Estimated by a model fitted to DFT

[ML-estimated r2SCAN+rVV10] Fm-3m Co2FeAl(110) on Fm-3m SrS(100) (remark: this method failed a lab check: work of separation): work of separation (WoS) = 0.77 J/m^2
[ML-estimated r2SCAN+rVV10] Au(001) deposited on Al-terminated Ti3AlC2(0001) (312 MAX structure) (remark: this method has passed no lab check, and failed one on pairs that react): interfacial cleavage energy = 3.15 J/m^2
[ML-estimated r2SCAN+rVV10] B2 YAg(111)/rhombohedral Ni3C(11-23) stack: work of separation (WoS) = 3.18 J/m^2
[ML-estimated r2SCAN+rVV10] bcc Na(100)/cubic Laves phase YNi2(110) stack: work of separation (WoS) = 1.22 J/m^2
[ML-estimated r2SCAN+rVV10] perovskite Ti3AlN(100)/CsCl-type ThTe(100) stack: work of separation (WoS) = 2.65 J/m^2
[ML-estimated r2SCAN+rVV10] Fd-3m LaRu2(111) on P42/mnm V8N(100): work of separation (WoS) = 3.41 J/m^2
[ML-estimated r2SCAN+rVV10] Cd(0001) deposited on ZrO2(210) (polar orthorhombic hafnia structure) (remark: this method failed a lab check: a work of adhesion's change between two substrates): interfacial cleavage energy = 0.66 J/m^2
[ML-estimated r2SCAN+rVV10] cubic RbCl(100)/half-Heusler HoNiSb(110) stack: work of separation (WoS) = 0.52 J/m^2
[ML-estimated r2SCAN+rVV10] cubic TmAu(110)/ferroelectric orthorhombic ZrO2(100) stack (remark: this method failed a lab check: work of separation): work of separation (WoS) = 1.79 J/m^2
[ML-estimated r2SCAN+rVV10] Pm-3m UO3(100) on F-43m CdS(100): work of separation (WoS) = 1.14 J/m^2
[ML-estimated r2SCAN+rVV10] bcc Cr(110)/antiperovskite Sr3BiN(100) stack (remark: this method failed a lab check: work of separation): work of separation (WoS) = 1.68 J/m^2
[ML-estimated r2SCAN+rVV10] trirutile Bi2MgO6(100)/orthorhombic ScAlN2(010) [wurtzite (10-10)] stack: work of separation (WoS) = 3 J/m^2
[ML-estimated r2SCAN+rVV10] Fm-3m CdF2(110) on P42/mnm TiO2(100): work of separation (WoS) = 0.81 J/m^2
[ML-estimated r2SCAN+rVV10] Al(111) deposited on HfO2(110) (polar orthorhombic hafnia structure) (remark: this method failed a lab check: a work of adhesion's change between two substrates): interfacial cleavage energy = 1.38 J/m^2
[ML-estimated r2SCAN+rVV10] orthorhombic ZrGeTe4(010)/orthorhombic BaCu2Se2(100) stack: work of separation (WoS) = 0.7 J/m^2
[ML-estimated r2SCAN+rVV10] orthorhombic CsS(010)/hexagonal Li3As(10-10) stack: work of separation (WoS) = 0.35 J/m^2